Estimates for ideal, clean interfaces

{"compound": "Fd-3m LaPt2(111) on Pm-3m TmTl(111)", "method": "estimated r²SCAN+rVV10", "interfacial work of separation [J m-2]": 2.94}
{"compound": "Pt₃Te₄(0001) on BeO(10-10)", "method": "estimated r²SCAN+rVV10", "remark": "this method failed a lab check: work of separation", "interfacial work of separation [J m-2]": 0.35}
{"compound": "RuAl(110) on SrAgP(10-12)", "method": "estimated r²SCAN+rVV10", "remark": "this method failed a lab check: work of separation", "interfacial work of separation [J m-2]": 2.1}
{"compound": "BaTiF₆(11-20) on rhombohedral Ga₂O₃(0001)", "method": "estimated r²SCAN+rVV10", "interfacial work of separation [J m-2]": 0.47}
{"compound": "Fm-3m Cu(110) on Pmc21 AlGaN2(100) [wurtzite (11-20)]", "method": "estimated r²SCAN+rVV10", "remark": "this method failed a lab check: work of separation", "interfacial work of separation [J m-2]": 1.88}
{"compound": "CrB₄(100) on cubic CdSe(100)", "method": "estimated r²SCAN+rVV10", "remark": "this method failed a lab check: work of separation", "interfacial work of separation [J m-2]": 2.24}
{"compound": "TiIr₃(100) on RuO₂(110)", "method": "estimated r²SCAN+rVV10", "interfacial work of separation [J m-2]": 3.89}
{"compound": "CeO₂(111) on Sc₂O₃(110)", "method": "estimated r²SCAN+rVV10", "interfacial work of separation [J m-2]": 1.13}